| Crystal | Space group | Method | Remark | Result |
|---|---|---|---|---|
| junction between KₓNa₁₋ₓTaO₃ (x = 0.5) and NaTaₓSb₁₋ₓO₃ (x = 0.5) on a (001) SrSnO₃ substrate | - | an ML model of a dielectric-dependent hybrid + spin-orbit coupling | this method failed a lab check | CBM of the second layer relative to the first layer 0.5 eV |
| Pt(111) on SiO2(111) (α-cristobalite structure) | - | ML-r2SCAN+rVV10 with HSE06 band edges | - | ΦBn 5.6 eV |
| K7LiPb8O12 | Cmcm | ML-rev-vdW-DF2 | - | predicted band-gap energy 1.4 eV |
| K₂CuV₂O₇ | P4̄2₁m, no. 113 | ML-r2SCAN+rVV10 | - | hole effective mass mh* 13 m0 |
| Mg2YSbO6 | R3 | ML-DFT-r2SCAN | - | average electron effective mass 0.5 m0 |
| non-crystalline Se₀.₈Sn₀.₁₃Te₀.₀₅As₀.₀₂ | - | ML-DFT-r2SCAN | a learned potential made the glass | static k value 11 |
| monolayer SnSe on ZrSiS | - | ML-r2SCAN+rVV10 with HSE06 band edges | this method failed a lab check | ΦBn 1.3 eV |
| NbGa₃(101)/PbBrF(001) junction | - | ML-r2SCAN+rVV10 | this method failed a lab check | separation work 0.5 J m-2 |
| Ge₂RuO₆ | Pbcn, no. 60 | ML-DFT-r2SCAN | - | hole effective mass mh* 4 m0 |
| Sr₁₄Hf₂Nb₃Ga₃O₃₀ | P2₁, no. 4 | ML-DFT-r2SCAN | - | hole effective mass mh* 8 m0 |
| SrSnS2 | Cm | ML-DFT-r2SCAN | - | electronic contribution to the dielectric constant from r2SCAN 11 |
| Na₂CeS₃ | Cmc2₁, no. 36 | ML-HSE06+D3 | - | predicted band-gap energy 2.3 eV |